Learned estimates of DFT results for real and hypothetical materials (not simulated directly)

* Zn2Pd4Co2Sc5Sb3(0001) surface [P-3m1]: ML-r²SCAN vacuum work function 4.4 eV
* SnIn2Se4 [P-42m]: ML-r2SCAN+rVV10 shear modulus G 9 GPa